Estimates from a network trained on simulations for real and hypothetical materials (not calculations):

Calculations on Tc<sub>i</sub> diffusion in orthorhombic TcMn<sub>2</sub>C (Cmcm) (path: the easiest) with ML-r2SCAN on a learned potential's paths yield a migration energy of 0.85 eV.

Calculations on In4Hf5O16 (C2/m) with ML-r2SCAN meta-GGA yield a shear elastic modulus of 59 GPa.

Calculations on Hf<sub>2</sub>Si(101) on Si<sub>2</sub>N<sub>2</sub>O(100) with ML-r2SCAN+rVV10 with HSE06 band edges (remark: this method failed a lab check) yield an E<sub>c</sub> − E<sub>F</sub> at the interface of 3.48 eV.

Calculations on Co<sub>2</sub>Al<sub>9</sub>(001) on hexagonal GaN(0001)A with ML-r2SCAN+rVV10 with HSE06 band edges (remark: this method failed a lab check) yield an E<sub>c</sub> − E<sub>F</sub> at the interface of 1.01 eV.

Calculations on orthorhombic Na<sub>3</sub>PtAu<sub>2</sub>Sn<sub>3</sub> (100) (Cmc2<sub>1</sub>) with ML-r2SCAN meta-GGA yield a workfunction of 3.50 eV.

With ML-r2SCAN+rVV10, we obtain for amorphous Mg72Au20Ge8 oxide (remark: a learned potential made the glass) a modulus of elasticity of 108 GPa.

Calculations on orthorhombic Sb<sub>5</sub>NiCo<sub>6</sub> (Immm) with ML-r2SCAN meta-GGA yield an enthalpy of formation of 0.08 eV atom⁻¹.

With ML-r2SCAN+rVV10, we obtain for the interface between Fe(110) and Ti-terminated 211 MAX-structured Ti<sub>2</sub>AlC(0001) (remark: this method failed a lab check) an ideal work of separation of 4.91 J m-2.